Surrogate-model predictions

[ML-estimated hybrid DFT (HSE06)] HfO2 in Pca21, La on Hf's site next to interstitial Mn: association energy for (La_Hf–Mnᵢ)⁴⁻ from La_Hf⁻ + Mnᵢ³⁻ (energy cost of separating the pair) = 0.08 eV